Estimated by a model fitted to DFT

ML-predicted HSE06 hybrid DFT run on monoclinic hafnium oxide (P2_1/c), nearest-neighbor C_i–Ba_Hf pair finished: pairing energy for Fermi level at the host's own trapped hole's level (positive if bound) = 0.07 eV